Properties predicted by machine learning for materials that may not exist (not calculations)

ML-r2SCAN+rVV10 predicts that Pb(111) on HfC(001) (rock salt structure) (remark: this method failed a lab check) has a reversible work per unit area to separate the interface into two free surfaces of 1.2 J/m^2.